Surrogate-model predictions

[surrogate r2SCAN+rVV10] body-centered tetragonal In(101)/perovskite GdScO3(001) junction (remark: this method failed a lab check: work of separation): work of separation (WoS) = 0.8 J/m^2
[surrogate r2SCAN+rVV10] cubic ScB12(111)/orthorhombic W2C(010) junction: work of separation (WoS) = 5.4 J/m^2
[surrogate r2SCAN+rVV10] bcc K(100)/hexagonal TaSi2(10-11) junction: work of separation (WoS) = 1.1 J/m^2
[surrogate r2SCAN+rVV10] hexagonal Ru(10-11)/orthorhombic NbB(010) junction: work of separation (WoS) = 5.5 J/m^2
[surrogate r2SCAN+rVV10] tetragonal Co2B(110)/cubic LaCd(110) junction: work of separation (WoS) = 3.6 J/m^2
[surrogate r2SCAN+rVV10] cubic Ir3Ge7(100)/skutterudite IrAs3(100) junction (remark: this method failed a lab check: work of separation): work of separation (WoS) = 2.2 J/m^2
[surrogate r2SCAN+rVV10] P-3m1 Ta2C(0001) on Pm-3m NdZn(111): work of separation (WoS) = 3.6 J/m^2
[surrogate r2SCAN+rVV10] cubic PdCu3(100)/cation-ordered rock-salt Li3NbO4(100) junction (remark: this method failed a lab check: work of separation): work of separation (WoS) = 0.8 J/m^2
[surrogate r2SCAN+rVV10] tetragonal WSi2(001)/tetragonal BiOI(001) junction (remark: this method failed a lab check: work of separation): work of separation (WoS) = 0.3 J/m^2
[surrogate r2SCAN+rVV10] orthorhombic YSi(001)/D0a TaNi3(010) junction: work of separation (WoS) = 3.6 J/m^2
[surrogate r2SCAN+rVV10] cubic SrTl(110)/cubic FeRh(100) junction: work of separation (WoS) = 2.5 J/m^2
[surrogate r2SCAN+rVV10] tetragonal NbPd3(112)/orthorhombic Li2PdO2(011) junction (remark: this method failed a lab check: work of separation): work of separation (WoS) = 1.8 J/m^2
[surrogate r2SCAN+rVV10] cubic ZrRh3(110)/cubic AlAs(110) junction (remark: this method failed a lab check: work of separation): work of separation (WoS) = 3.4 J/m^2
[surrogate r2SCAN+rVV10] F-43m NiMnSb(100) on Fm-3m Ni(111): work of separation (WoS) = 3.5 J/m^2
[surrogate r2SCAN+rVV10] cubic TbHg(111)/α-Ti2Se(010) junction: work of separation (WoS) = 2.7 J/m^2
[surrogate r2SCAN+rVV10] monoclinic ZrS3(001)/cubic GaN(110) junction: work of separation (WoS) = 0.3 J/m^2